# Estimates from a network trained on simulations (not simulated directly)

| formula | symmetry | system | theory | remark | result |
|---|---|---|---|---|---|
| Hf2ZrTaTiCu2Mo | P4mm | - | ML-r2SCAN meta-GGA | - | free-carrier plasma energy without interband screening 3.96 eV |
| YCd7H7O8F8 | Pmm2 | - | ML-r2SCAN meta-GGA | - | energy harvesting figure of merit in the optimum orientation 1.85 GPa |
| Ca4Bi2O(001) (I4/mmm)/MoSe2(0001) (P63/mmc) | - | - | ML-r2SCAN+rVV10 | - | interface dipole potential -0.39 eV |
| SrCuGa2Al2 | Cmcm | - | ML-r2SCAN meta-GGA | - | bulk/shear modulus ratio 1.59 |
| bismuth tantalum oxide Bi7Ta3O18 | P1 | nitrogen atom occupying an oxygen lattice site, in the growth that favours it most | ML-r2SCAN with HSE06 band edges | further charges may be stable | energy of formation for net charge +1 with the electron chemical potential at the VBM 2.85 eV |
| La9In12Ga10Co2B3 | Pmm2 | - | ML-r2SCAN meta-GGA | - | longitudinal speed of sound 4.29 km/s |
| mercury phosphide HgP2 | P43212 | arsenic atom occupying a phosphorus lattice site, in the growth that favours it most | ML-r2SCAN with HSE06 band edges | further charges may be stable | energy of formation for net charge +2 with the electron chemical potential at the VBM 0.59 eV |
| Sn10H16Na4N2O10 | P-1 | - | ML-HSE06 hybrid DFT | - | clamped-ion polarisability 36.5 Å³ per formula unit |
| WFe3Ni12 | P4/mmm | - | ML-r2SCAN meta-GGA | - | abs((N_↑ − N_↓)/(N_↑ + N_↓)) at EF 10.8 % |
| SrLaPd6Au4 | Pmmm | - | ML-r2SCAN meta-GGA | - | R(450 nm) 52.7 % |
| intermetallic Ni4ZnAl | P-3 | - | ML-r2SCAN meta-GGA | - | CIELAB lightness L* 81.0 |
| intermetallic Zn2AuGa8 | R32 | - | ML-r2SCAN meta-GGA | - | mean imaginary part of the interband dielectric function from 800 to 2500 nm 91.9 |
| barium nickel rhodium germanide Ba2NiRh3Ge4 | P1 | - | ML-r2SCAN meta-GGA | - | Im ε_inter at ħω = 1.25 eV 22.9 |
| intermetallic Ag2CaZn3 | P-3m1 | - | ML-r2SCAN meta-GGA | - | volume per atom 18.9 Å³ per atom |
| intermetallic Ba2IrAl | R3m | - | ML-r2SCAN+rVV10 | - | elastic constant C13 9 GPa |
| Cu2CdSiTeSe3 | Cm | Bi on Si's site | ML-r2SCAN with HSE06 band edges | further charges may be stable | charge-state transition level (0/1+) under the CBM 0.74 eV |
| Ca3O2F4 | P42/mnm | - | ML-r2SCAN+U | - | ω_max 765 cm-1 |
| C13H12F3P5 | P-1 | - | ML-r2SCAN + spin-orbit coupling | - | valence-band spin-splitting coefficient α 0.0000 eV Å |
| PbTiTeO6 | P312 | - | ML-r2SCAN meta-GGA | - | average phonon frequency 359 cm-1 |
| Cs2AlHF4 | P4/mmm | - | ML-r2SCAN + spin-orbit coupling | - | valence-band spin-splitting coefficient α 0.0000 eV Å |
| HBr | Cmcm | - | ML-r2SCAN+rVV10 | - | hole effective mass along the c axis 1.64 m_e |
| lanthanum silver bismuth sulfide La4AgBiS8 | R3m | - | ML-r2SCAN+rVV10 and r2SCAN | - | hole–LO-phonon Fröhlich coupling αh 2.63 |
| potassium strontium ruthenium oxide KSr2RuO5 | Cm | - | ML-r2SCAN meta-GGA | - | vibrational contribution to the free energy at 298 K 17 meV/atom |
| intermetallic Ca3Mg2In | P-3 | - | ML-r2SCAN meta-GGA | - | abs. cross section per particle volume (small sphere in water, 700–1350 nm) 5.80 μm²/μm³ |
| RbNiAsO4 | R-3 | - | ML-r2SCAN+U | - | pressure coefficient of the band gap dE_g/dP 40 meV/GPa |
| technetium magnesium titanium sulfide Tc2MgTiS4 | I-4 | at 300 K | ML-r2SCAN meta-GGA | - | thermal-conductivity-weighted median phonon group velocity 2.75 km/s |
| intermetallic Ga5Sn | Cmmm | - | ML-r2SCAN meta-GGA | - | Im ε_inter at ħω = 0.75 eV 68 |
| Ca2Pt2In3Ga | Cm | - | ML-r2SCAN meta-GGA | - | mean imaginary part of the interband dielectric function from 800 to 2500 nm 28.7 |
| Ta2MnCo3 | R-3m | - | ML-r2SCAN meta-GGA | - | cohesive energy including spin-orbit coupling 5.50 eV/atom |
| copper tin sulfide Cu4SnS4 | I-42m | - | ML-r2SCAN meta-GGA | - | Im ε_inter at ħω = 1.5 eV 6.04 |
| Sr3Lu2Ge3O12 | P21212 | - | ML-r2SCAN meta-GGA | - | cohesion energy 5.87 eV/atom |
| CaZnTeO5 | C2/c | - | ML-r2SCAN meta-GGA | - | bulk modulus B 98 GPa |